Formula, Method, Electron barrier [eV]
interface between Sc(0001) and BaO-terminated BaZrO₃(001) (cubic perovskite type), ML-r2SCAN+rVV10 with HSE06 band edges, 0.35
interface between Cr(110) and Sr-terminated SrZrO₃(010) (orthorhombic perovskite type), ML-r2SCAN+rVV10 with HSE06 band edges, 1.29
interface between In(101) and B₂O₃(01−11) (trigonal boria type), ML-r2SCAN+rVV10 with HSE06 band edges, 2.67
interface between AgMg(110) and Nb₂O₅(110) (B-type pentoxide type), ML-r2SCAN+rVV10 with HSE06 band edges, 0.46
interface between Bi(0001) and NaCl(001) (rock salt type), ML-r2SCAN+rVV10 with HSE06 band edges, 3.16
interface between TiAl(101) and Nb₂O₅(111) (B-type pentoxide type), ML-r2SCAN+rVV10 with HSE06 band edges, 0.26
interface between Ru(0001) and BaO-terminated BaZrO₃(001) (cubic perovskite type), ML-r2SCAN+rVV10 with HSE06 band edges, 2.07
interface between Co(0001) and SiO₂(100) (rutile structure), ML-r2SCAN+rVV10 with HSE06 band edges, 3.01
interface between Cu(111) and Si₃N₄(10−10) (α-silicon nitride structure), ML-r2SCAN+rVV10 with HSE06 band edges, 4.12
interface between Fe(110) and La-terminated La₂SiO₅(010) (X1 oxyorthosilicate type), ML-r2SCAN+rVV10 with HSE06 band edges, 2.15
Pd(111) on WO3(001) (monoclinic tungsten trioxide structure), ML-r2SCAN+rVV10 with HSE06 band edges, 0.35
interface between Rh(111) and ZrO₂(111) (baddeleyite structure), ML-r2SCAN+rVV10 with HSE06 band edges, 1.85
interface between Pd(001) and SnO₂(100) (rutile type), ML-r2SCAN+rVV10 with HSE06 band edges, 0.02
interface between Au(111) and GeO₂(101) (rutile structure), ML-r2SCAN+rVV10 with HSE06 band edges, 0.58
CoAl(110) on BaO(001) (rock salt structure), ML-r2SCAN+rVV10 with HSE06 band edges, 1.83
interface between Zn(0001) and YVO₄(110) (zircon type), ML-r2SCAN+rVV10 with HSE06 band edges, 0.31